Estimated by a model fitted to DFT

Task: estimate the surrogate r2SCAN+rVV10 result for Pbcn V2C(010) on I4/mcm Mo5Ge3(110).
Answer: work of separation W_sep 4.87 J m⁻²

Q: What does surrogate r2SCAN+rVV10 give for a film of Cmcm HfTe₅(010) on R-3m NaYS₂(0001) (remark: this method failed a lab check: work of separation)?
A: The work of separation W_sep is 0.32 J m⁻².

Task: estimate the surrogate r2SCAN+rVV10 result for a film of F-43m TiPtSn(110) on P4₂/nmc HfO₂(100).
Answer: work of separation W_sep 1.93 J m⁻²

Q: What does surrogate r2SCAN+rVV10 give for a film of Fd-3m ZnAl₂S₄(111) on R-3m Bi₂Te₂S(0001)?
A: The work of separation W_sep is 0.52 J m⁻².

Task: estimate the surrogate r2SCAN+rVV10 result for a film of Pm-3m HfIr₃(100) on I-42m Cu₂CdGeTe₄(001) (remark: this method failed a lab check: work of separation).
Answer: work of separation W_sep 2.85 J m⁻²

Q: What does surrogate r2SCAN+rVV10 give for a film of Cmcm TaB(010) on P4₂/mnm NiF₂(100) (remark: this method failed a lab check: work of separation)?
A: The work of separation W_sep is 1.74 J m⁻².

Q: What does surrogate r2SCAN+rVV10 give for a film of P6₃/mmc Be(0001) on P6₃/mcm Hf₅Ge₃(0001)?
A: The work of separation W_sep is 2.74 J m⁻².

Q: What does surrogate r2SCAN+rVV10 give for a film of Pm-3m LuPd(100) on C2/c LaNbO₄(110) (remark: this method failed a lab check: work of separation)?
A: The work of separation W_sep is 1.52 J m⁻².

Q: What does surrogate r2SCAN+rVV10 give for a film of Pm-3m Ni₃Si(111) on R-3 ZnPdF₆(0001) (remark: this method failed a lab check: work of separation)?
A: The work of separation W_sep is 2.68 J m⁻².

Q: What does surrogate r2SCAN+rVV10 give for Fm-3m RbF(100) on P4/nmm LaSF(001)?
A: The work of separation W_sep is 0.31 J m⁻².

Q: What does surrogate r2SCAN+rVV10 give for a film of P6₃/mmc Ti₂AlC(0001) on Pm-3m ScRh₃(111)?
A: The work of separation W_sep is 4.86 J m⁻².

Task: estimate the surrogate r2SCAN+rVV10 result for an Ag(001) coating on TiSi-terminated Ti₅Si₃(0001) (remark: this method has passed no lab check, and failed one on pairs that react).
Answer: work of separation W_sep 2.23 J m⁻²

Task: estimate the surrogate r2SCAN+rVV10 result for a film of R-3m CdCl₂(0001) on I4₁/amd TbPO₄(100).
Answer: work of separation W_sep 0.38 J m⁻²

Q: What does surrogate r2SCAN+rVV10 give for a film of Cmcm YGe(001) on Fd-3m HfMo₂(100)?
A: The work of separation W_sep is 3.16 J m⁻².

Task: estimate the surrogate r2SCAN+rVV10 result for a film of Cmce CoGe₂(201) on P6₃/mcm Sc₅Si₃(10-10).
Answer: work of separation W_sep 2.91 J m⁻²

Task: estimate the surrogate r2SCAN+rVV10 result for a Rh(001) coating on GaPO₄(01−12) (remark: this method failed a lab check: a work of adhesion's change between two substrates).
Answer: work of separation W_sep 1.15 J m⁻²